Estimates, from a fitted model

# ML-estimated characteristic Debye temperature [K]
Nb4Ga20Te [I4/m, #87]: 280
LaCu3S4O12: 320
K0.6Rb0.4ZnH9C2O10: 330
Co0.116Ir0.464Rh0.36Se2: 250
YCu2Ge2Se2O4: 290
Al3Sc0.9Nb0.1: 580
Li4LaSb12: 230
K2Ni3As3: 220